Rough figures, taken from calculations and perturbed at random

## β-Ga2O3, Ca_Ga–V_Ga pair in the -4 charge state
approximate r2SCAN results
remark: The guest and the vacancy have formal charges of one sign, so they may repel, and be kept together only by the definition; In r2SCAN a form with the empty site further from the guest, or the host further rearranged, lies up to 0.5 eV below the lowest compact form; The r2SCAN search in 90 sites also met a path whose top is at only about 1.8 eV
diffusion barrier (along [0 1 0]): 2.3 eV

## Si2N2O (Cmc21), Al migration by the interstitial mechanism, orthorhombic, charge +1
approximate r2SCAN results
migration energy (along [0 0 1]): 0.93 eV